# Properties predicted by machine learning (not simulated directly)

[ML-r²SCAN] orthorhombic HfTiNb3 (space group Pnma): plasma frequency = 3.69 eV
[ML-r²SCAN] hexagonal SrCo3Sn2 (space group P63/mmc): plasma frequency = 3.26 eV
[ML-r²SCAN] SrCa8La7Ag8 (space group P3): plasma frequency = 1.65 eV
[ML-r²SCAN] rhombohedral Cu3Au3Ga2 (space group R32): plasma frequency = 6.20 eV